Rough figures, taken from calculations and perturbed at random.

Turning to lead occupying the silicon site at the interface of GaP grown on (001)-oriented silicon (at a coverage of 1.69 × 10¹⁴ atoms cm⁻²), the approximate DFT-HSE06 band offset shift (GaP − Si) amounts to 0.1 eV.
Evaluating the valence band offset Ev(Si0.0625Ge0.9375) − Ev(AlAs0.875Sb0.125) for Si0.0625Ge0.9375/AlAs0.875Sb0.125 on Ge(110) with approximate HSE06 + SOC gives 0.78 eV.
[approximate DFT-HSE06] The E(Al site, bulk In0.5Al0.5As) − E(main interface site) for Mn substituting for Al or In at the In0.5Al0.5As/InP(001) interface (at a coverage of 1.43 × 10¹⁴ atoms cm⁻²) is 0.0 eV.
For vacancy-mediated tin diffusion on the boron sublattice in zinc blende boron monoarsenide (q = -2) (remark: The r2SCAN search in 216 sites also met a path whose top is at only about 3.6 eV), we find the approximate DFT-HSE06 E_mig for 3D diffusion to be 4.0 eV.
Turning to a defect pair of titanium incorporated on the hafnium sublattice and nitrogen incorporated on the oxygen sublattice (TiHf–NO) in hafnium zirconate (HfZrO4) (Pc, monoclinic, chemically ordered alloy), the approximate DFT-HSE06 metastable (4+/3+) defect level above the top of the valence band amounts to about 1.3 eV.
In the case of the AlGaN (Al fraction 0.625)/AlN heterojunction grown on AlN(0001) (remark: this method failed a lab check: barrier for holes), the valence band offset Ev(Al0.625Ga0.375N) − Ev(AlN) from approximate HSE06 + SOC is 0.23 eV.
The approximate HSE06 + SOC energy of segregation from the bulk for B for Si in plane 2 (site 4, with 4 Si as neighbours) at a contact of amorphous Pt0.50Si0.50 on Si, sample 2 is about -0.2 eV.
The approximate r2SCAN (VASP, relaxed) change in electron Schottky barrier height for the tin dopant replacing silicon at film site 5, next to 6 Ti and 2 Si atoms, in sample 7 of an amorphous Ti0.50Si0.50 contact to silicon is about 0.07 eV.
When a defect pair of tungsten incorporated on the hafnium sublattice and calcium incorporated on the hafnium sublattice (WHf–CaHf) in monoclinic hafnium(IV) oxide is treated with approximate PBE0, the binding energy ((Ca_Hf–W_Hf)²⁻ from Ca_Hf²⁻ + W_Hf⁰, positive if bound) is 0.22 eV.
If approximate r2SCAN+rVV10 with HSE06 band edges is used for a ZrNBr/ZrSe3 heterobilayer (remark: this method failed a lab check: barrier for holes), the resulting valence band offset Ev(ZrSe3) − Ev(ZrNBr) is about 1.26 eV.
Approximate DFT-HSE06 puts the highest TS energy among impurity hops for vacancy-mediated zinc diffusion on the aluminum sublattice in θ-aluminum(III) oxide (q = -4) (remark: The guest and the vacancy have formal charges of one sign, so they may repel, and be kept together only by the definition) at about 1.79 eV.
For Al with Nb in solid solution (500 K), the segregation free energy at grain boundaries (ΔF_seg) expected from approximate DFT-r2SCAN is about -0.4 eV.
Going by approximate DFT-r2SCAN, the (+/0) defect level above the top of the valence band for a defect pair of niobium incorporated on the hafnium sublattice and lanthanum incorporated on the hafnium sublattice (NbHf–LaHf) in monoclinic hafnium(IV) oxide (P2_1/c, monoclinic) should be 0.6 eV.
Evaluating the (4+/3+) defect level above the top of the valence band for a defect pair of tantalum incorporated on the hafnium sublattice and nitrogen incorporated on the oxygen sublattice (TaHf–NO) in polar orthorhombic hafnium(IV) oxide (Pca2_1, orthorhombic) with approximate DFT-r2SCAN gives about 0.4 eV.
In approximate DFT-r2SCAN, the minimum segregation energy associated with Ag with Cd in solid solution (550 K) is about -0.23 eV.
